Machine-learning estimates, not calculations

When a cubic Laves phase LuIr2 (111)/hexagonal Ti (0001) junction is calculated with ML-predicted r2SCAN+rVV10, the work of separation is 6.16 J/m².